- Pd14AgSn (P4/mmm): ML-r²SCAN unscreened Drude plasma frequency ħω_p 4.51 eV
- CaLi8As4 (I4/m): ML-r²SCAN unscreened Drude plasma frequency ħω_p 2.13 eV